Estimated by a model fitted to DFT

| crystal | theory | work of separation [J/m²] |
|---|---|---|
| FeAl6(001) [Cmcm] on Ho(10-11) [P63/mmc] | estimated r2SCAN+rVV10 | 3.02 |
| Sr(10-11) [P63/mmc] on Cd(10-10) [P63/mmc] | estimated r2SCAN+rVV10 | 1.46 |
| Co2Si(100) [Pnma] on BaMoO3(100) [Pm-3m] | estimated r2SCAN+rVV10 | 3.08 |
| P42/mnm RuO2(101) on I4/mcm V5Si3(101) | estimated r2SCAN+rVV10 | 4.44 |